Surrogate-model predictions

Mo$_2$N(001) (I4$_1$/amd) on a VTc(110) (Pm$\bar{3}$m) substrate
functional: ML-predicted r2SCAN+rVV10
work of separation W$_{sep}$: 4.5 J m⁻²

MoS$_2$(0001) (P6$_3$/mmc) on a KTbS$_2$(0001) (R$\bar{3}$m) substrate
functional: ML-predicted r2SCAN+rVV10
work of separation W$_{sep}$: 0.25 J m⁻²